crystal; space group; system; method; remark; result
hexagonal AlPdLa; #187; neutral vacancy on the aluminum sublattice (VAl), μ_Al at the Al-rich limit; ML-r2SCAN; -; formation energy 1.5 eV
trigonal Ta4Sr5O15; #165; T = 300 K; ML-r2SCAN; -; isotopically pure lattice thermal conductivity 2.6 W/(m K)
orthorhombic MoIn10Al3O24; #55; -; ML-r²SCAN+rVV10; -; electron effective mass 2.6 m_e
bilayer GeSiTe3; -; -; ML-r²SCAN+rVV10; this method failed a lab check; work of separation 0.30 J/m²
amorphous Al0.6Sn0.4O1.7/ML MoS2 heterojunction; -; -; ML-r²SCAN with hybrid band edges; "a learned potential made the glass; this method failed a lab check"; electron barrier 0.0 eV
tetragonal VNi(101) surface; #123; -; ML-r2SCAN; -; surface energy 2.4 J/m2
monoclinic UO6Te; #14; -; ML-HSE06; -; predicted band gap 3.8 eV
trigonal Ta6Ca3O11; #164; -; ML-r²SCAN, quasi-harmonic to first order; -; mean linear thermal expansion at 300 K by r2SCAN 5 10⁻⁶/K